Machine-learning estimates (not first-principles results)

Formula  Space group  Case  Functional  Remark  Result
1L MoSe₂ in contact with Bi(011̄2)  -  -  ML-r²SCAN+rVV10  -  unrelaxed work of separation 0.36 J/m²
Ge₁₁S₈₉ glass  -  -  ML-r²SCAN+rVV10  a learned potential made the glass  density 2.23 g/cm³
film of TlInS₂(0001) on TiS₃(001)  -  -  ML-r²SCAN+rVV10 with HSE06 band edges  -  valence offset (film less substrate) 0.93 eV
CaHVO4  P-1  -  ML-DFT (r2SCAN)  without LO-TO splitting  highest zone-center phonon 3094 cm⁻¹
1L GaSe in contact with HfSiS  -  -  ML-r²SCAN+rVV10  -  unrelaxed work of separation 0.27 J/m²
AsRb₃S₃  #198  -  ML-r²SCAN+rVV10  -  shear modulus 7.9 GPa
Au₂Ir₃Ti₄  #63  -  ML-DFT (r2SCAN)  -  estimated band gap 0.00 eV
Ag₂GeMgSe₄  #82  Se-site N  an ML model of the study of a defect (r²SCAN+rVV10, against HSE06's band edges)  further charges may be stable  defect's formation energy in mid-gap, under the growth that favours it 2.75 eV
Ge₂₀As₂₄S₅₆ glass  -  -  ML-r²SCAN+D3  a learned potential made the glass  estimated gap without tail states 2.10 eV
AlBrO₃Sr₂  #129  -  ML-hybrid DFT (HSE06)  -  estimated band gap 5.11 eV
ClF₅K₂Se  #14  -  ML-DFT (r2SCAN)  -  bulk modulus 18.0 GPa
Li₂MnO₆Si  #11  -  ML-hybrid DFT (HSE06)  -  estimated band gap 2.44 eV
C₃O₂Zr₈(001) surface  #12  -  ML-DFT (r2SCAN)  -  surface energy 1.80 J/m²
BeCaCdS₆Sn₃  #2  at 300 K  ML-r²SCAN+rVV10  -  isotopically pure lattice thermal conductivity 0.95 W/(m K)
amorphous SiO₂–HfO₂ dielectric stack incorporating a layer of Al–B–O with cation fractions of 75% Al and 25% B  -  -  ML-DFT (r2SCAN)  a learned potential made the glass; this method failed a lab check; the HfO2 is largely crystalline  threshold shift 0.136 V
BaCr₂O₄  #59  Ba-on-Cr antisite defect  ML-hybrid DFT (HSE06)  further charges may be stable  transition level above valence band (0/-1) 1.17 eV